Estimated by a model fitted to DFT

* cubic Y2O3 (space group Ia-3), 1NN complex of Si occupying one O site with one Ti atom in place of a host Y atom: ML-predicted HSE06 (remark: shallow levels aren't counted) transition level above valence band (-2/-3) 5.64 eV
* h-BN (space group P63/mmc), interstitial H next to interstitial vanadium (V, which isn't a vacancy): ML-estimated DFT-HSE06 (remark: shallow levels aren't counted) E(+/0) - E_VBM 3.6 eV
* m-HfO2, cobalt atom at an interstitial site beside aluminum at a hafnium site: ML-HSE06 neutral binding energy 4.19 eV
* Al2O3 (space group R-3c), interstitial Sn diffusion, corundum, charge +2: ML-predicted HSE06 diffusion barrier 2.56 eV
* 4H-SiC (space group P63mc), complex of P occupying one Si site and Ag occupying one Si site at nearest-neighbour separation: ML-estimated HSE06 (remark: shallow levels aren't counted) -1/-2 level, VBM-referenced 2.07 eV
* wurtzite AlN (space group P63mc), Cd_Al-Ti_Al pair: estimated HSE06 E_B (neutral) 3.35 eV
* bixbyite In2O3, complex of the Be_In substitutional defect and one Mo atom in place of a host In atom at nearest-neighbour separation: ML-HSE06 charge-neutral pair binding energy 2.21 eV
* α-quartz SiO2, Al_Si substitutional defect with substitutional Y on the Si site as its nearest neighbour: ML-HSE06 defect-pair binding energy for Al_Si(0) + Y_Si(+1) → Al_Si–Y_Si(+1) 1.38 eV
* cubic diamond (C), Cu_i-Li_i complex: ML-HSE06 binding energy, neutral complex from neutral partners 3.08 eV
* β-Ga2O3 (space group C2/m), nearest-neighbour configuration of Ge on the Ga sublattice and one K atom in an interstitial position: ML-predicted HSE06 (remark: shallow levels aren't counted) thermodynamic charge transition level (+2/0) from the valence band 4.09 eV
* tetragonal SrTiO3, Na on Sr's site next to interstitial N: surrogate HSE06 defect-pair binding energy for Na_Sr(-1) + N_i(-1) → Na_Sr–N_i(-2) 0.06 eV
* cuprite (Cu2O), Ta replacing a Cu atom beside As substituting for Cu: ML-HSE06 binding energy for As_Cu(0) + Ta_Cu(+2) → As_Cu–Ta_Cu(+2) 0.45 eV